Values estimated by a neural network:

We ran ML-DFT-r2SCAN on the (101) surface of Fe5Rh in P4/mmm and found that its electron work function is 4.0 eV.
We ran ML-DFT-r2SCAN on the SrRh2Ga2(011) surface in Fddd, no. 70 and found that its electron work function is 3.4 eV.
We ran ML-DFT-r2SCAN on the Gd2Cu5MoPb2(0001) surface in P63/mmc, no. 194 and found that its electron work function is 3.8 eV.
We ran ML-DFT-r2SCAN on the Au5In(10-1) surface in C2/m, no. 12 and found that its electron work function is 4.8 eV.
We ran ML-DFT-r2SCAN on the Nb3Zr7(111) surface in C2/m, no. 12 and found that its electron work function is 3.5 eV.
We ran ML-r2SCAN+rVV10 on the Ti2Ni3Bi3(10-10) surface in P-31m, no. 162 and found that its electron work function is 4.3 eV.
When the Ti2Nb2GeC2(010) surface in Cmcm, no. 63 is calculated with ML-DFT-r2SCAN, the electron work function is 4.7 eV.
When the PdTa4S8(21-30) surface in P63/mmc, no. 194 is calculated with ML-DFT-r2SCAN, the electron work function is 4.9 eV.